Predictions of a model fitted to DFT for real and hypothetical materials

When barium (110)/rock salt-type tantalum nitride (110) is calculated with ML-r2SCAN+rVV10 (remark: this method failed a lab check), the work of separation is 2.23 J/m².

When palladium (001)/VSi-terminated trivanadium silicide (001) is calculated with ML-r2SCAN+rVV10 (remark: this method failed a lab check), the work of separation is 5.01 J/m².

We ran ML-r2SCAN+rVV10 on nickel (001)/bismuth oxide (010) (remark: this method failed a lab check) and found that its work of separation is 1.29 J/m².

We ran ML-r2SCAN+rVV10 on iron (110)/Ta-terminated ε-TaN-type tantalum nitride (0001) (remark: this method failed a lab check) and found that its work of separation is 5.68 J/m².

We ran ML-r2SCAN+rVV10 on vanadium (110)/N-terminated ditantalum nitride (−12−11) (remark: this method failed a lab check) and found that its work of separation is 4.69 J/m².

When Hf(0001) on LaAlO3(10−14) (rhombohedral perovskite structure) is calculated with ML-r2SCAN+rVV10 (remark: this method failed a lab check), the work of separation is 2.12 J/m².

We ran ML-r2SCAN+rVV10 on rhodium (111)/ditungsten boride (101) (remark: this method failed a lab check) and found that its work of separation is 5.51 J/m².

When rhenium (0001)/bismuth oxide (−101) is calculated with ML-r2SCAN+rVV10 (remark: this method failed a lab check), the work of separation is 1.43 J/m².